A fitted model's guesses (not first-principles results)

With ML-r²SCAN, we obtain for rhombohedral ZrHfPSb (R3m, #160) an interband ε2 (0.5 eV) of 58.

Calculations on monoclinic Sr2InSnP (P21/m, #11) with ML-r2SCAN+rVV10 yield an interband ε2 (0.5 eV) of 1.40.

With ML-r²SCAN, we obtain for orthorhombic Hf3Au (Cmcm, #63) an interband ε2 (0.5 eV) of 65.

With ML-r²SCAN, we obtain for TbTaPO (P4/nmm) an interband ε2 (0.5 eV) of 5.4.

Calculations on tetragonal SrMnZnGe2 (I-4m2, #119) with ML-r²SCAN yield an interband ε2 (0.5 eV) of 17.2.

With ML-r2SCAN+rVV10, we obtain for monoclinic Y4Rh2AsTe (C2/m, #12) an interband ε2 (0.5 eV) of 29.5.

Calculations on Fe2Au3B (P21/m) with ML-r²SCAN yield an interband ε2 (0.5 eV) of 78.

Calculations on orthorhombic YRu5Ge2 (Immm, #71) with ML-r²SCAN yield an interband ε2 (0.5 eV) of 84.